Estimates for ideal, clean interfaces

When B2 HoHg(100) on top of NaCl-type protactinium nitride (111) is calculated with ML-estimated r2SCAN+rVV10, the separation work is 3.04 J/m^2.